Estimates for ideal, clean interfaces

Task: estimate the estimated r²SCAN+rVV10 result for a C49 ZrSi2(021)/rhombohedral RbLuO2(10-14) junction (remark: this method failed a lab check: work of separation).
Answer: work of separation 0.7 J/m²

Q: What does estimated r²SCAN+rVV10 give for Fd-3m ScNi2(111) on Cmcm TiSi2(010)?
A: The work of separation is 4.2 J/m².

Q: What does estimated r²SCAN+rVV10 give for a cubic SrF2(111)/rhombohedral RbLuS2(0001) junction?
A: The work of separation is 0.2 J/m².

Q: What does estimated r²SCAN+rVV10 give for an orthorhombic V3B4(110)/cubic MgAu(100) junction?
A: The work of separation is 2.6 J/m².

Q: What does estimated r²SCAN+rVV10 give for Pnma MoGe2(101) on P63/mmc Ti2GaN(0001)?
A: The work of separation is 4.1 J/m².

Q: What does estimated r²SCAN+rVV10 give for an orthorhombic Nb3B4(001)/rhombohedral RbTmO2(10-14) junction (remark: this method failed a lab check: work of separation)?
A: The work of separation is 2 J/m².

Q: What does estimated r²SCAN+rVV10 give for a tetragonal Nb5Te4(100)/TiO2(101) [I4_1/amd] junction (remark: this method failed a lab check: work of separation)?
A: The work of separation is 0.6 J/m².

Task: estimate the estimated r²SCAN+rVV10 result for a B1 LiH(100)/tetragonal ZnF2(110) junction.
Answer: work of separation 1 J/m²

Task: estimate the estimated r²SCAN+rVV10 result for a B2 TmTl(111)/orthorhombic CsS(010) junction (remark: this method failed a lab check: work of separation).
Answer: work of separation 1.6 J/m²

Task: estimate the estimated r²SCAN+rVV10 result for a B32 LiGa(100)/cubic TiPtGe(100) junction (remark: this method failed a lab check: work of separation).
Answer: work of separation 2.5 J/m²

Task: estimate the estimated r²SCAN+rVV10 result for an orthorhombic Rh2O3(100)/tetragonal SrWO4(001) junction.
Answer: work of separation 1.9 J/m²

Q: What does estimated r²SCAN+rVV10 give for P42/mnm TaO2(100) on R-3 La4Ti3O12(0001) (remark: this method failed a lab check: work of separation)?
A: The work of separation is 0.9 J/m².